# Learned estimates of DFT results for possibly hypothetical materials

## monoclinic Sn2In4TeS (P2, no. 3)
ML-r2SCAN and r2SCAN+rVV10 results
ε(0): 20

## rhombohedral BiTeAsO3F6 (R-3m, no. 166)
ML-r²SCAN results
ε(0): 15

## Ag3VSe3S (R3m)
ML-r2SCAN and r2SCAN+rVV10 results
ε(0): 6.5

## Y12RuTa3O28 (P2)
ML-r²SCAN results
ε(0): 22

## CaPtTeO6 (P-31c)
ML-r²SCAN results
ε(0): 9

## rhombohedral Be4MgCN2 (R-3m, no. 166)
ML-r²SCAN results
ε(0): 14

## orthorhombic Fe3MnLiK3Se8 (Pnnm, no. 58)
ML-r2SCAN+rVV10 results
ε(0): 12

## orthorhombic AgSbTeS (Pnma, no. 62)
ML-r²SCAN results
ε(0): 47

## cubic GeWSe4 (P2_13, no. 198)
ML-r2SCANh results
ε(0): 10

## triclinic Pa4U4KCs3S6O18 (P-1, no. 2)
ML-r²SCAN results
ε(0): 16

## monoclinic Ba2SiO2S2 (P2_1/m, no. 11)
ML-r2SCANh results
ε(0): 10

## trigonal KLaGeC4N8 (P3m1, no. 156)
ML-r²SCAN results
ε(0): 9

## triclinic FeSr7Si4O16 (P-1, no. 2)
ML-r2SCAN+U and HSE06 results
ε(0): 13

## Tb2CrGaO6 (Pnma)
ML-r2SCAN+U and HSE06 results
ε(0): 16

## tetragonal Lu2CaO4 (I-4m2, no. 119)
ML-r²SCAN results
ε(0): 22

## triclinic ordered In0.25Ga0.75S (P-1, no. 2)
ML-r2SCAN and r2SCAN+rVV10 results
ε(0): 11

## trigonal Ir2Sr3H12 (P-3m1, no. 164)
ML-r²SCAN results
ε(0): 10

## K2ZrI4Cl2 (C2/m)
ML-r2SCAN and r2SCAN+rVV10 results
ε(0): 8

## NaScO2 (R-3m)
ML-HSE06 results
ε(0): 14

## monoclinic molybdenum(V) sulfide (Cm, no. 8)
ML-r²SCAN results
ε(0): 10

## tetragonal CdCr2O4 (I4_1/a, no. 88)
ML-r²SCAN results
ε(0): 11

## hexagonal SiTe2O6 (P-62c, no. 190)
ML-r²SCAN results
ε(0): 9

## rhombohedral NbHgRb2Se4 (R-3, no. 148)
ML-r2SCAN and r2SCAN+rVV10 results
ε(0): 9

## tetragonal ULi3O4 (I4/mmm, no. 139)
ML-r2SCAN+U and HSE06 results
ε(0): 20

## YAgO3 (Pbcm)
ML-r²SCAN results
ε(0): 14

## monoclinic Hf2V2O12S (Cc, no. 9)
ML-r²SCAN results
ε(0): 11

## monoclinic Sn2Zn2NaK3 (Pm, no. 6)
ML-r²SCAN results
ε(0): 16

## Ba2Sr3MgS6 (P-1)
ML-HSEsol results
ε(0): 14

## monoclinic Be3Se2S (P2_1, no. 4)
ML-r2SCANh results
ε(0): 7

## trigonal Hf8Sc12RbCs3N24 (P-3m1, no. 164)
ML-r²SCAN results
ε(0): 44

## cubic NiCo3SmO7 (Fd-3m, no. 227)
ML-r2SCAN+U and HSE06 results
ε(0): 11

## monoclinic CeFr3F6 (C2/m, no. 12)
ML-r2SCAN+U and HSE06 results
ε(0): 9